Estimates for ideal, clean interfaces

formula	method	remark	interface separation energy [J/m²]
Cmcm Pd3Te2(021) on P63/mmc Ti(0001)	ML-predicted r2SCAN+rVV10	-	3.76
orthorhombic Mo2C(010) on hexagonal Zn(0001)	ML-predicted r2SCAN+rVV10	-	2.96
cubic ZrRh3(110) on orthorhombic V2MoO8(010)	ML-predicted r2SCAN+rVV10	this method failed a lab check: work of separation	3.06
cubic VN(100) on tetragonal V5Si3(110)	ML-predicted r2SCAN+rVV10	-	3.07
fcc Au(111) on rhombohedral Ga2O3(0001)	ML-predicted r2SCAN+rVV10	this method failed a lab check: work of separation	0.92
hexagonal AuSn(0001) on C15 ScNi2(111)	ML-predicted r2SCAN+rVV10	-	3.08
rhombohedral As(0001) on trigonal BaMg2Bi2(0001)	ML-predicted r2SCAN+rVV10	this method failed a lab check: work of separation	0.47
Fd-3m Pd13Te3(111) on P-3m1 CaMg2Sb2(0001)	ML-predicted r2SCAN+rVV10	this method failed a lab check: work of separation	2.46
rhombohedral Y2C(0001) on B2 TbMg(110)	ML-predicted r2SCAN+rVV10	-	1.64
hexagonal Nb2AlC(0001) on bcc Na(110)	ML-predicted r2SCAN+rVV10	-	1.46
hexagonal MgB2(10-11) on orthorhombic CrSBr(001)	ML-predicted r2SCAN+rVV10	this method failed a lab check: work of separation	0.36
fcc Ni(111) on orthorhombic Zr3AlN(001)	ML-predicted r2SCAN+rVV10	-	4.02